1. amorphous Sb22Nb21Te46Se11: ML-r2SCAN with HSE06's shift (remark: a learned potential made the glass; this method failed a lab check) estimated E_g (Tauc) 1.02 eV
2. Hf27.8Al7.8O58.6N5.8 glass: ML-r2SCAN with HSE06's shift (remark: a learned potential made the glass; this method failed a lab check) estimated E_g (Tauc) 4.54 eV
3. indium-antimony-tellurium glass (44 at.% In, 43 at.% Sb and 13 at.% Te): ML-r2SCAN with HSE06's shift (remark: a learned potential made the glass; this method failed a lab check) estimated E_g (Tauc) 0.27 eV
4. Bi25.1Ge12.4O62.5 glass: ML-r2SCAN with HSE06's shift (remark: a learned potential made the glass; this method failed a lab check) estimated E_g (Tauc) 3.58 eV
5. B11Al9.6Ge9.2Hf7O63.2 glass: ML-r2SCAN with HSE06's shift (remark: a learned potential made the glass; this method failed a lab check) estimated E_g (Tauc) 5.49 eV
6. amorphous Hf37Si37Al26 oxide: ML-r2SCAN with HSE06's shift (remark: a learned potential made the glass; this method failed a lab check) estimated E_g (Tauc) 5.98 eV
7. amorphous Ni94Ti6 oxide: ML-r2SCAN with HSE06's shift (remark: a learned potential made the glass; this method failed a lab check) estimated E_g (Tauc) 3.92 eV
8. silicon-antimony-tellurium-selenium glass (18 at.% Si, 13 at.% Sb, 25 at.% Te and 44 at.% Se): ML-r2SCAN with HSE06's shift (remark: a learned potential made the glass; this method failed a lab check) estimated E_g (Tauc) 1.34 eV